Values estimated by a neural network for materials that may not exist.

Mg_{Lu} in lutetium tantalate (No. 13) was studied in ML-r2SCAN with HSE06 band edges (remark: further charges may be stable), where its E(0/1-) - E_VBM equals 0.88 eV.
Within ML-DD-RSH-CAM, Er_{P} in Zn7P10 (No. 43) (remark: further charges may be stable; 4f levels left out) is found to have an E(0/1-) - E_VBM of 1.36 eV.
HoOF (R-3m) was studied in ML-HSE06 (remark: 4f levels left out), where its predicted band gap equals 6.83 eV.
Within ML-r2SCAN with HSE06 band edges, Al_{Sn} in ordered BeSnAs1.5P0.5 (No. 5) (remark: further charges may be stable) is found to have an E(0/1-) - E_VBM of 0.01 eV.
Within ML-r2SCAN, CuScS2 (No. 166) is found to have an E_form of -1.41 eV/atom.
Within ML-r2SCAN with HSE06 band edges, MgCu2 on an InP(001) substrate (remark: this method failed a lab check) is found to have an electron barrier height of 0.17 eV.
Ge13.2Hf11.8Ta5.3La2.6O67.1 glass was studied in ML-r2SCAN with HSE06's shift (remark: a learned potential made the glass; this method failed a lab check), where its predicted band gap energy by the Tauc method equals 5.13 eV.
germanium-silicon-arsenic-tellurium-selenium glass (8 at.% Ge, 7 at.% Si, 25 at.% As, 57 at.% Te and 3 at.% Se) was studied in ML-r2SCAN+D3 (remark: a learned potential made the glass), where its per-atom formation energy equals 0.07 eV/atom.
Within ML-r2SCAN, a single zirconium impurity atom in nickel is found to have a dissolution energy from the elemental solute of -0.62 eV.
Within ML-HSE06 + SOC, In0.5Ga0.5As/Hg0.375Mg0.625S0.9375Se0.0625 on InP(001) (remark: this method failed a lab check) is found to have a barrier height for holes going from the first layer to the second layer of 1.34 eV.
A neutral O vacancy in Cu2Nd4O7 (P-1) (O-rich) was studied in ML-r2SCAN, where its ΔE_f equals 4.66 eV.
Within ML-r2SCAN+rVV10, C6H7NO3 (P21/m) is found to have a m_h* of 6.3 m_e.
LaTa2NiBC (No. 35) was studied in ML-r2SCAN, where its bulk modulus equals 172 GPa.
Within ML-r2SCAN, v_{N} (q = 0) in Sc6Al2CN (No. 225) (N-rich) is found to have a ΔE_f of 4.97 eV.
Within ML-r2SCAN+rVV10 with HSE06 band edges, the MgWO4(010)–Ag(001) interface is found to have an electron barrier height of 0.76 eV.
Within ML-r2SCAN, RaMgGa3Cu2Rh4 (No. 8) is found to have a bulk modulus of 80 GPa.
the GaN/a-Si0.7Al0.3O1.59N0.18 interface was studied in ML-r2SCAN with hybrid band edges (remark: a learned potential made the glass; this method failed a lab check), where its conduction band discontinuity (insulator relative to the semiconductor) equals 3.69 eV.
Within ML-r2SCAN with HSE06's shift, Ba32.8Ge6.9W3.4O56.9 glass (remark: a learned potential made the glass; this method failed a lab check) is found to have a predicted band gap energy by the Tauc method of 4.18 eV.
Sr2NbWN5 (No. 36) was studied in ML-r2SCAN, where its E_form equals -1.09 eV/atom.
Within ML-r2SCAN, zirconium carbide (No. 194) is found to have a G-modulus of 135 GPa.
Within ML-r2SCAN on a learned potential's paths, interstitial C (C_{i}) diffusion in Ho5Ge3C (No. 193) (path: the easiest) is found to have a migration energy of 0.77 eV.
Ti3Ni(321) surface (No. 223) was studied in ML-r2SCAN, where its surface energy equals 2.10 J/m2.
Within ML-r2SCAN, AgCd in contact with a-ZrO2, with 7 interfacial O atoms per nm² (remark: a learned potential made the glass; this method failed a lab check) is found to have a WF_eff of 5.28 eV.
Within ML-r2SCAN, ZnAl2SiAs4(102) surface (No. 121) is found to have an E_vac − E_VBM of 5.41 eV.
The (11-20) surface of Na3UInGaCuF14 (P312) (from the bulk band edges) was studied in ML-HSE06, where its E_vac − E_VBM equals 6.14 eV.
ScB12 on a diamond(001) substrate was studied in ML-r2SCAN with HSE06 band edges (remark: this method failed a lab check), where its electron barrier height equals 4.58 eV.
Within ML-r2SCAN+rVV10 with HSE06 band edges, a β-TeO3(11-20)/monoclinic Cu2GeSe3(010) stack is found to have a barrier height for holes going from the film to the substrate of -2.90 eV.
TiGa3 on AlAs(001) was studied in ML-r2SCAN with HSE06 band edges (remark: this method failed a lab check), where its electron barrier height equals 0.79 eV.
Sr2CaZrBeS6 (No. 1) was studied in ML-r2SCAN, where its bulk modulus equals 55 GPa.
Within ML-r2SCAN, iron-tungsten-boron glass (57 at.% Fe, 3 at.% W and 40 at.% B) (remark: a learned potential made the glass; the modulus is about 15% above a fully relaxed glass's) is found to have a Young's modulus of 230 GPa.
Within ML-r2SCAN, GdIn(AsO4)2 (No. 119) is found to have a m_h* of 3.5 m_e.
The interchange of one Al atom and one Ni atom in trinickel aluminide (No. 221) (charge: 0) was studied in ML-r2SCAN, where its energy required to interchange two atoms on nearby lattice sites equals 1.07 eV.